This document contains no calculations or measurements, only machine-learned estimates of what each named method would give. Some random noise has been added.

At the ML-estimated r2SCAN level, the relaxed separation energy per unit area for a film of Pt(111) on CuAl2-type Ni2B(101) with 7.3 H atoms per square nanometre at the interface (remark: not checked against measurements) is 2.6 J/m².
ML-estimated r2SCAN+rVV10 puts the work of separation (relaxed, with the impurity staying on whichever surface gives the lower energy) for the In(101)/MoN(0001) (δ-MoN structure) interface with 1.1e15 N atoms per square centimetre (remark: this method has passed no lab check, and failed one on pairs that react) at 0.6 J/m2.
For fluorite-type SrF2(110) covered first with 0.82 ML of N and then with Al(111) (remark: this method failed a lab check: a work of adhesion's change between two substrates), the film-substrate work of separation (including relaxation, with the impurity remaining on the surface where it is more stable) expected from ML-estimated r2SCAN+rVV10 is about 0.4 J/m².
According to ML-estimated r2SCAN, the interfacial work of separation (both surfaces relaxed, impurity retained by the one that binds it more strongly) for Sn(100)/FeB-type TiSi(001) with Mn impurities at 9.9e14 cm⁻² between film and substrate (remark: not checked against measurements) equals 2.8 J/m².
The table lists the ML-estimated r2SCAN+rVV10 relaxed work of separation for Sn(100) bonded to Mo5Si3(101) (W5Si3 structure) with 1.9e14 F atoms per square centimetre in between (remark: this method has passed no lab check, and failed one on pairs that react) as 1.4 J/m².
Next is the Al(001)/rutile-type TiO2(110) interface with 1.3e15 C atoms per square centimetre (remark: this method failed a lab check: a work of adhesion's change between two substrates), where ML-estimated r2SCAN+rVV10 puts the film-substrate work of separation (including relaxation, with the impurity remaining on the surface where it is more stable) at about 1.4 J/m².
This section concerns the In(101)-on-RuSi(110) (caesium chloride structure) interface carrying 0.36 ML of C (remark: not checked against measurements), whose relaxed separation energy per unit area in ML-estimated r2SCAN is 1.23 J/m².
Modelling Cu(111) on Ru-ended caesium chloride-type RuSi(111) with 5.9e14 atoms/cm² of Cl trapped beneath the film (remark: this method has passed no lab check, and failed one on pairs that react) with ML-estimated r2SCAN+rVV10, one finds that the relaxed separation work is 0.56 J/m².
